Estimates, from a fitted model

Columns: ML-estimated coefficient of thermal expansion [ppm/K]; ML-estimated bulk modulus B [GPa]
Cr0.9905W0.0095 (Im-3m) is 6.9, 154
SrKBr3 is 34.1, 18.3
Cu0.9Zn0.1O is 7.5, 135
Gd5Pr10Si11 is 10.6, 66
Rb6Ge2HO8 is 24.5, 36.0
Sr2MnFeO5 is 10.3, 127
Cu11.3Tl0.7Sb4S13 is 13.3, 45.3
CdSi6Se10 (P3_221) is 12.8, 28.1
Yb0.3Co3.88Pd0.12Sb12 is 10.6, 94
ZnW0.12Mo0.88O4 is 8.0, 86
AuSi4 is 9.2, 114
OsRu2B2 is 6.8, 327
AgLuSe2 is 12.5, 58
Gd3Mo2As7 is 11.4, 103
H2Mn2O3 is 13.2, 73
CuInMg is 20.6, 67
CoInO3 is 9.3, 204
Cu2Fe4Li2TeS8 is 10.7, 53
Mg2C is 10.7, 98
Sr2NbBrO3 is 14.0, 77
GaCs (Fm-3m) is 31.7, 14.1
PdGa5Lu is 15.6, 93
V8N7 (P4_332) is 8.4, 275
Nd0.05Sr0.95PtIn is 15.3, 70